GeO2 (Ibam), neutral O vacancy, O-rich
functional: ML-r2SCAN+rVV10
formation energy: 3.33 eV

La$_4$GeAs$_2$Se (P2/m), neutral vacancy on the selenium sublattice (V$_{\mathrm{Se}}$), Se-rich growth conditions
functional: ML-r2SCAN+rVV10
formation energy: 5.13 eV

Hf$_4$CuAs (P4/mcc), neutral vacancy on the hafnium sublattice (V$_{\mathrm{Hf}}$), Hf-rich growth conditions
functional: ML-r²SCAN
formation energy: 2.96 eV

Mn2Cr3CN3 (R3m), neutral N vacancy, N-rich
functional: ML-r²SCAN
formation energy: 1.44 eV

LuGe (Cmcm), neutral vacancy on the germanium sublattice (V$_{\mathrm{Ge}}$), Ge-rich growth conditions
functional: ML-r²SCAN
formation energy: 2.36 eV

Hf$_6$Nb$_5$Ga$_2$Sn$_4$ (Pm$\bar{3}$), neutral vacancy on the hafnium sublattice (V$_{\mathrm{Hf}}$), Hf-rich growth conditions
functional: ML-r²SCAN
formation energy: 2.06 eV

KGdTeSe (R3m), neutral vacancy on the selenium sublattice (V$_{\mathrm{Se}}$), Se-rich growth conditions
functional: ML-r2SCAN+rVV10
formation energy: 5.09 eV

K$_6$CuTi$_2$O$_8$ (P$\bar{1}$), neutral vacancy on the titanium sublattice (V$_{\mathrm{Ti}}$), Ti-rich growth conditions
functional: ML-r²SCAN
formation energy: 12.16 eV

SrSn$_3$ (R$\bar{3}$m), neutral vacancy on the strontium sublattice (V$_{\mathrm{Sr}}$), Sr-rich growth conditions
functional: ML-r²SCAN
formation energy: 2.44 eV

BaLa$_5$Te$_2$O$_{18}$ (Pmm2), neutral vacancy on the oxygen sublattice (V$_{\mathrm{O}}$), O-rich growth conditions
functional: ML-r²SCAN
formation energy: -0.19 eV

LaP3O9 (P21/m), neutral O vacancy, O-rich
functional: ML-r²SCAN
formation energy: 3.90 eV

Zr4Zn2Ir7AuN18 (P1), Va_N (q = 0) defect, nitrogen chemical potential at its upper limit
functional: ML-r²SCAN
formation energy: -0.38 eV